Surrogate-model predictions

compound & method & remark & work of separation (WoS) [J m-2] \\
\hline
Fm-3m TbAs(100) on I-4 Zr3Te(100) & estimated r²SCAN+rVV10 & - & 1.86 \\
film of ThN (111) on Mo (110) & estimated r²SCAN+rVV10 & - & 3.67 \\
film of LiH (100) on CuScO$_2$ (11-20) & estimated r²SCAN+rVV10 & - & 0.86 \\
film of ZrMo$_2$ (100) on Ti$_9$Se$_2$ (010) & estimated r²SCAN+rVV10 & - & 3.35 \\
film of Nb$_4$N$_5$ (100) on TlBiS$_2$ (0001) & estimated r²SCAN+rVV10 & this method failed a lab check: work of separation & 1.08 \\
film of ZrC (100) on BeSiN$_2$ (100) & estimated r²SCAN+rVV10 & this method failed a lab check: work of separation & 1.79 \\
film of Bi$_2$O$_2$Se (101) on PtS (110) & estimated r²SCAN+rVV10 & - & 1.19 \\
film of WB (001) on Zn$_2$V$_2$O$_7$ (021) & estimated r²SCAN+rVV10 & this method failed a lab check: work of separation & 0.94 \\
film of TiGa$_3$ (001) on TiSe (10-10) & estimated r²SCAN+rVV10 & - & 1.54 \\
film of Si (100) on Sr$_2$Ta$_2$O$_7$ (010) & estimated r²SCAN+rVV10 & - & 0.92 \\
film of Ti$_9$Se$_2$ (010) on ScAl$_3$ (111) & estimated r²SCAN+rVV10 & - & 2.18 \\
film of ZnSiAs$_2$ (100) on SiS$_2$ (010) & estimated r²SCAN+rVV10 & - & 0.23 \\
P213 PtAl(100) on Fm-3m Pt(110) & estimated r²SCAN+rVV10 & - & 3.77 \\
Pm-3m HoTl(110) on P-31m PbSb2O6(11-20) & estimated r²SCAN+rVV10 & this method failed a lab check: work of separation & 3.53 \\
film of BaZnO$_2$ (10-10) on InVO$_4$ (010) & estimated r²SCAN+rVV10 & - & 2.03 \\
I4/mmm MoSi2(001) on Fm-3m Ag(100) & estimated r²SCAN+rVV10 & - & 2.23 \\